Learned estimates of DFT results for possibly hypothetical materials (not calculations).

crystal & method & remark & result \\
\hline
InAs/In0.3125Al0.6875As0.75Sb0.25 heterojunction on CdSe(001) & ML-HSE06+SOC & this method failed a lab check & valence band step from In0.3125Al0.6875As0.75Sb0.25 to InAs -0.03 eV \\
Si0.78125Ge0.09375Sn0.125/Ge heterojunction on Si0.25Ge0.75(001) & ML-HSE06+SOC & this method failed a lab check & valence band step from Ge to Si0.78125Ge0.09375Sn0.125 -0.45 eV \\